Predictions of a model fitted to DFT for real and hypothetical materials (not simulated directly).

Formula; Symmetry; Case; Theory; Result
Sc2Co12P7 (scandium cobalt phosphide); P-6; -; ML-r2SCAN meta-GGA; logarithmic volume derivative of the magnetic moment 1.62
Ca-In-Sn-Pt compound Ca8In5Sn5Pt4; P2/m; -; ML-r2SCAN meta-GGA; ρλ along the worst axis 63 ×10⁻¹⁶ Ω m²
Ge2Ir4O3; R-3m; -; ML-r2SCAN+rVV10; transport spin polarization Pt 7 %
AgIrO2 (silver iridium oxide); P63/mmc; -; ML-r2SCAN+U; P-wave velocity VP 4.68 km s⁻¹
Ca2CuO2Cl(0001) surface; R-3m; from the bulk band edges; ML-r2SCAN meta-GGA; electron affinity 2.87 eV
Mn-Nb-Zn-Fe compound Mn7Nb7Zn6Fe6; R-3m; -; ML-r2SCAN meta-GGA; resistivity–mean free path product along the best axis 26.2 ×10⁻¹⁶ Ω m²
Li2ZrBr6 (lithium zirconium bromide); R-3; -; ML-r2SCAN+rVV10 shifted to the HSE06 gap; refractive index perpendicular to the c axis at 589 nm 2.08
Ba3FeS (barium iron sulfide); C2/m; -; ML-r2SCAN meta-GGA; saturation magnetic polarisation Js 0.062 T
La-Ba-Pu compound LaBaPu2; Cmmm; -; ML-r2SCAN meta-GGA; interband part of Im ε(ω) at a photon energy of 2 eV 20.4
BaMn3V3O11 (barium manganese vanadium oxide); Cmcm; -; ML-r2SCAN meta-GGA; bandwidth of spin-wave excitations 31 meV
Hf2Zr2MnAlCr2N3; P3m1; -; ML-r2SCAN meta-GGA; theoretical density 8.39 g/cc
Immm Rb2PtS2 (001)/R-3m B6O (0001), fit 3; -; -; ML-r2SCAN+rVV10; interface dipole -3.21 eV